1. Pt-Au-Ga compound PtAu2Ga6 (Immm): ML-PBEsol bulk modulus K 105 GPa
2. ZrGeTe4(010)/Ge(111) heterojunction, fit 3: ML-r²SCAN+rVV10 with HSE06 band edges valence-band edge of ZrGeTe4 above that of Ge -0.24 eV